Rough figures, taken from calculations and perturbed at random.

The approximate HSE06 with spin–orbit coupling number for the electron Schottky barrier shift ΔφBn of the antimony dopant replacing silicon at site 1 of atomic plane 5 (coordinated by 4 Si) at the interface between silicon and amorphous Mo0.33Si0.67, sample 2 is about -1.0 eV.
In the case of the indium dopant replacing silicon at site 4 of atomic plane 2 (coordinated by 4 Si) at the interface between silicon and amorphous Ti0.33Si0.67, sample 4, the electron Schottky barrier shift ΔφBn from approximate r2SCAN (VASP, relaxed, spin orbit: False) is 0.35 eV.
The approximate r2SCAN (VASP, relaxed, force limit: 0.01) value of the electron Schottky barrier shift ΔφBn for the aluminum dopant replacing silicon at site 1 of atomic plane 2 (coordinated by 4 Si) at the interface between silicon and amorphous Mo0.33Si0.67, sample 1 is about 0.30 eV.
Applied to the tin dopant replacing silicon at site 2 of atomic plane 2 (coordinated by 4 Si) at the interface between silicon and amorphous Ti0.33Si0.67, sample 4, approximate r2SCAN (VASP, unrelaxed) gives the electron Schottky barrier shift ΔφBn as about -0.13 eV.
Estimated electron Schottky barrier shift ΔφBn for the gallium dopant replacing silicon at site 1 of atomic plane 4 (coordinated by 4 Si) at the interface between silicon and amorphous Zr0.50Si0.50, sample 1 (approximate HSE06 with spin–orbit coupling): about 0.77 eV.
We consider P_Ge at the a-Ti0.50(Si,Ge)0.50/Si0.5Ge0.5 interface (wide sample 2, plane 1, site 7, neighbors: 3 Ti, 1 Ge, 2 Si), for which the approximate HSE06 (VASP, unrelaxed) electron Schottky barrier shift ΔφBn is about -0.17 eV.
If you need the electron Schottky barrier shift ΔφBn for P for Si in plane 5 (site 3, with 1 Ge and 3 Si as neighbours) at a contact of amorphous Ti0.50(Si,Ge)0.50 on Si0.5Ge0.5, wide sample 3, approximate HSE06 (VASP, unrelaxed) gives about -0.6 eV.
According to approximate r2SCAN (Ansatz, on VASP's structure), the electron Schottky barrier shift ΔφBn for As substituting for Si in atomic plane 1 of the interface between amorphous Ti0.50(Si,Ge)0.50 and Si0.5Ge0.5 (site 1, coordinated by 3 Ge and 1 Si, sample 15) equals -0.44 eV.
The approximate r2SCAN (VASP, relaxed) functional places the electron Schottky barrier shift ΔφBn for the tin dopant replacing silicon at site 1 of atomic plane 4 (coordinated by 4 Si) at the interface between silicon and amorphous Mo0.33Si0.67, sample 2 at about 0.0 eV.
